Calculated results with some random noise added

compound	space group	case	theory	remark	result
zinc-blende CdTe	-	Ga on Cd's site next to In on Cd's site	approximate HSE06	-	binding energy (positive if they attract) (Ga_Cd(+1) + In_Cd(+1) → Ga_Cd–In_Cd(+2)) -0.44 eV
4H-SiC	-	Cl on the C sublattice next to As on the Si sublattice	approximate HSE06	-	transition level above valence band (+2/+1) 2.13 eV
wurtzite GaN	P63mc	C_Ga-Sn_Ga complex	approximate HSE06	-	transition level for +2/0 relative to the VBM 2.12 eV
zinc-blende BAs	-	Sn on interstitial sites in charge state 0	approximate HSE06	-	migration enthalpy (in all three dimensions) 2.73 eV
crystalline InGaZnO4, with Ga and Zn ordered in rows	-	oxygen interstitial beside substitutional tungsten on the indium sublattice	approximate HSE06	W_In(+3) may not be converged	binding energy (positive if they attract) (Fermi level at the valence band's top) -0.7 eV
monoclinic HfO2	-	Y substituting for Hf beside a S atom occupying an O site	approximate HSE06	S_O–Y_Hf(+7) may not be converged; the host may rearrange around S_O–Y_Hf(+5); S_O–Y_Hf(+5) may not be converged; a level of S_O–Y_Hf may be missing	transition level above valence band (+7/+5) 0.02 eV
β-Si3N4	-	C_N-C_N complex	approximate HSE06	-	binding energy of the complex formed via C_N(0) + C_N(0) → C_N–C_N(0) 1.95 eV
diamond cubic Si	-	Te at a site normally held by Si as a nearest neighbour of Bi occupying one Si site	approximate HSE06	-	charge-conserving binding energy for Bi_Si(+1) + Te_Si(0) → Bi_Si–Te_Si(+1) 0.45 eV
rock-salt MgO	-	Pd on interstitial sites in the 0 charge state	approximate HSE06	-	migration barrier (in all three dimensions) 0.13 eV
hafnon, HfSiO4	-	B substituting for Si and substitutional P on the Si site on neighbouring sites	approximate HSE06	-	fixed-charge binding energy for B_Si(0) + P_Si(+1) → B_Si–P_Si(+1) 0.12 eV
zinc-blende GaAs	-	Mg on Ga's site next to interstitial H	approximate HSE06	-	binding energy (positive if they attract) (Mg_Ga(-1) + H_i(+1) → Mg_Ga–H_i(0)) 0.61 eV
diamond	-	substitutional Mg on the C site as a nearest neighbour of the V_C defect	approximate HSE06	-	fixed-charge binding energy (q = -1) 8.93 eV